Estimates, from a fitted model

For each compound: ML-estimated band gap [eV]; ML-estimated bulk modulus [GPa]; ML-estimated volume per atom [Å³/atom]; ML-estimated enthalpy of formation [eV atom⁻¹]; ML-estimated dielectric constant ε_∞
SrMg2As2 | 1.69 49 25.0 -1.1 7.5
Cs2LiNbSe4 | 2.43 16 34.6 -1.3 4.14
CrTePb2S8 | 1.11 31 23.8 -0.37 8.7
NaZnCS3F | 3.88 24 20.1 -1.0 3.46
HgS0.9Se0.1 | 1.17 53 24.8 -0.25 8.4
Sn(WO4)2 | 3.99 71 17.04 -2.1 3.25
KPr2TlO4 | 3.25 71 18.21 -2.7 4.51
NaCo4SbO7 | 2.29 140 10.98 -1.5 4.04
CsNa0.4K1.6Sb | 0.96 15 39.9 -0.55 6.4
CsGaI3 | 2.30 12 43.6 -1.1 4.05
Ga2PbGeS6 | 2.50 35 23.0 -0.69 6.4
Cu1.89Bi0.11O | 2.22 100 13.32 -0.59 7.2
K2Pb0.6Sn0.4I6 | 1.66 12 42.7 -1.0 4.39
RbZn2B0.85N0.15Cl2O3 | 6.03 27 21.5 -2.0 2.37
CsLa2CuTe4 | 1.30 29 35.9 -1.4 6.9
Li1.7Na0.3O | 6.28 75 9.02 -2.0 2.66
SrMo2O6 | 1.54 80 13.85 -2.4 4.43
Cs2Eu2ZnSi4S12 | 2.58 28 25.6 -1.4 4.18
Pb2Nb6S2O21 | 3.06 90 13.79 -2.3 4.87
Cd0.92In2Zn0.08Te4 | 1.28 28 34.1 -0.44 8.5
SrZrCoO4 | 2.84 140 12.80 -2.9 4.20
SrTe(AsS4)2 | 2.02 24 25.1 -0.49 6.0
LiWBr6 | 1.16 13 28.5 -0.9 4.91
Mn2TlCu3S5 | 1.00 61 18.83 -0.57 9.2